Calculated results with some random noise added

## Si (Fd-3m), Si-site O with an adjacent Si vacancy, q = 0, diamond-cubic, unpaired electrons: 2
approximate r2SCAN results
remark: If the spin changes on the way, to 0 unpaired electrons, the barrier in r2SCAN could be as low as 1.97 eV; If the spin changes on the way, to 0 unpaired electrons, the barrier in HSE06 could be as low as 2.16 eV; In r2SCAN, in the smaller cell, this record's own spin lies at only 1.89 eV at the highest saddle of the path with 0 unpaired electrons
energy barrier for diffusion (excluding formation) (in all three dimensions): 2.42 eV

## α-GaN, nearest-neighbor pair of germanium in place of one gallium atom and fluorine on the nitrogen site
approximate HSE06 results
neutral complex dissociation energy: 1.1 eV

## zinc-blende ZnSe, vacancy-mediated S_Se (V_Se partner) carrying total charge 0
approximate r2SCAN results
energy barrier for diffusion (excluding formation) (in all three dimensions): 2.68 eV

## Ir, diffusing H interstitials, fcc
approximate r2SCAN results
migration energy (in all three dimensions): 0.55 eV